# Values estimated by a neural network for known or invented materials

- C4H6ClCuS10 (space group P2/c), (010) surface, from the bulk band edges: ML-r²SCAN+rVV10 electron affinity 4.69 eV
- BiOSe(112) surface (space group I4/mmm, No. 139), from the bulk band edges: ML-hybrid DFT (HSE06) electron affinity 4.22 eV
- Na2CdSnSe3S(11-2) surface (space group Cm, No. 8), from the bulk band edges: ML-hybrid DFT (HSE06) electron affinity 3.85 eV
- CsAl3As2Se2 (space group P-4m2), (114) surface, from the bulk band edges: ML-hybrid DFT (HSE06) electron affinity 2.92 eV
- NiTeIn2O6(10-1) surface (space group P2_1/c, No. 14), from the bulk band edges: ML-hybrid DFT (HSE06) electron affinity 3.42 eV
- ordered Bi2Te2.5S0.5(112) surface (space group P2_1, No. 4), from the bulk band edges: ML-hybrid DFT (HSE06) electron affinity 4.26 eV
- La13HfTaSe9O18 (space group Pm), (001) surface, from the bulk band edges: ML-DFT (r2SCAN) electron affinity 3.03 eV
- S2O5 (space group P21/c), (100) surface, from the bulk band edges: ML-hybrid DFT (HSE06) electron affinity 3.85 eV
- Ag2GaAlSe4(105) surface (space group I-4, No. 82), from the bulk band edges: ML-r²SCAN+rVV10 electron affinity 4.56 eV
- Sr3YFeO6(10-11) surface (space group R-3c, No. 167), from the bulk band edges: ML-hybrid DFT (HSE06) electron affinity 1.65 eV
- Ca3WO7(12-1) surface (space group P2_1/m, No. 11), from the bulk band edges: ML-r²SCAN+U electron affinity 3.22 eV
- AsOSe3(021) surface (space group P2_1/c, No. 14), from the bulk band edges: ML-r²SCAN+rVV10 electron affinity 4.27 eV